Neural-network predictions for real and hypothetical materials.

At the ML-r2SCAN meta-GGA level, orthorhombic Li3La2(BSe3)3 in Amm2, orthorhombic shows a frequency of the strongest IR mode of 635 cm-1.